Q: What does ML-r2SCAN+rVV10 give for 2L-NiOSe (remark: this method failed a lab check)?
A: The interfacial work of separation is 0.40 J/m².

Task: estimate the ML-r2SCAN+rVV10 result for 2L-NaClO2 (remark: this method failed a lab check).
Answer: interfacial work of separation 0.29 J/m²

Q: What does ML-r2SCAN+rVV10 give for bilayer Ta2O5 (remark: this method failed a lab check)?
A: The interfacial work of separation is 0.43 J/m².

Task: estimate the ML-r2SCAN+rVV10 result for bilayer NbFeCl5 (remark: this method failed a lab check).
Answer: interfacial work of separation 0.20 J/m²

Task: estimate the ML-r2SCAN+rVV10 result for 2L-TaNb2Te2 (remark: this method failed a lab check).
Answer: interfacial work of separation 0.41 J/m²

Task: estimate the ML-r2SCAN+rVV10 result for 2L-CdCl2O8 (remark: this method failed a lab check).
Answer: interfacial work of separation 0.24 J/m²

Task: estimate the ML-r2SCAN+rVV10 result for 2L-Ta2CoSe6 (remark: this method failed a lab check).
Answer: interfacial work of separation 0.35 J/m²

Task: estimate the ML-r2SCAN+rVV10 result for 2L-ThTe2Br2 (remark: this method failed a lab check).
Answer: interfacial work of separation 0.23 J/m²